Neural-network predictions for known or invented materials:

compound & symmetry & case & theory & remark & result \\
\hline
ZrPt3 on N-terminated diamond(111) & - & - & ML-r2SCAN & - & specific interfacial energy 4.82 J/m2 \\
Na₇O₂(PO₄) & P2₁ & - & ML-r2SCAN & - & static dielectric constant 7.4 \\
NpSc₃Al₆Cu & Pmn2₁ & - & ML-r2SCAN & - & compression modulus 86 GPa \\
Ru(101̄0)–1L-Sb₂Te₃ interface & - & - & ML-r2SCAN+rVV10 & - & unrelaxed work of separation W_sep 3.45 J/m2 \\
BeSbPH₄ & P4/nmm & - & ML-r2SCANh & without LO-TO splitting & highest-frequency Γ mode without LO–TO splitting 2379 cm-1 \\
Na₆Li₂HS₄Cl₃ & C2/c & - & ML-r2SCAN+rVV10 & - & E_f -1.46 eV atom⁻¹ \\
As₂Te₂O₉ & Cc & temperature: 300 K & ML-r2SCAN & - & kL (no isotope scattering) 2.67 W/m·K \\
amorphous La48Ta33Hf19 oxide & - & - & ML-r2SCAN+rVV10 & a learned potential made the glass & formation energy -3.56 eV atom⁻¹ \\
BaZrRh₃Si₂ & Pmma & (001) surface plane & ML-RPBE & - & DFT-RPBE adsorption energy E_ads of O -0.85 eV \\
amorphous silicon aluminum tantalum oxynitride (Al/(Si+Al+Ta) = 0.21, Ta/(Si+Al+Ta) = 0.15, N/(N+O) = 0.22) & - & - & ML-HSE06 & a learned potential made the glass & predicted band gap Eg including band-tail states 3.82 eV \\
Sr₂Co₁₇ & R3̄m & - & ML-r2SCAN & - & compression modulus 127 GPa \\
Ta3CrIn3Co & Fmmm & (011) surface & ML-r2SCAN & - & γ_surf 1.48 J/m2 \\
tetragonal NbP(101) on a trigonal La₂O₃(0001) substrate & - & - & ML-r2SCAN+rVV10 with HSE06 band edges & this method failed a lab check & n-SBH 1.75 eV \\
FrTiSe₂ & C2/c & interstitial Se (Seᵢ), growth conditions giving the lowest defect formation energy & ML-r2SCAN+rVV10 with HSE06 band edges & further charges may be stable & formation energy with the Fermi level at midgap 0.69 eV \\
KTaO₃/LaScO₃ interface, pseudomorphic on KTa₀.₂₅Nb₀.₇₅O₃(001) & - & - & an ML model of a dielectric-dependent hybrid + SOC & this method failed a lab check & valence band discontinuity ΔEv (positive if higher in KTaO₃) -0.12 eV \\
CuTe₂ & P3̄m1 & (011̄2) surface plane & ML-r2SCAN+rVV10 & - & γ_surf 0.39 J/m2 \\